Rough figures, taken from calculations and perturbed at random.

Next is the interface of InAlP (In content 75%) with InAlAs (In content 18.75%), pseudomorphic on InP(001), where approximate HSE06 + SOC puts the hole barrier from the first layer into the second at about -0.32 eV.
With exchange and correlation described by approximate HSE06 + SOC, the hole barrier from the first layer into the second for the interface of CdTe with MgSTe (Te content 93.75%), pseudomorphic on CdTe(110) is about 0.36 eV.
When the interface of In₀.₉₃₇₅Al₀.₀₆₂₅As₀.₅P₀.₅ with InGaAs (In content 25%), pseudomorphic on InP(001) is treated with approximate HSE06 + SOC, the hole barrier from the first layer into the second is 0.18 eV.
Method: approximate HSE06 + SOC; property: hole barrier from the first layer into the second; structure: the interface of InGaAs (In content 31.25%) with InAlAs (In content 25%), pseudomorphic on In₀.₉₃₇₅Ga₀.₀₆₂₅P(001); value: 0.30 eV.
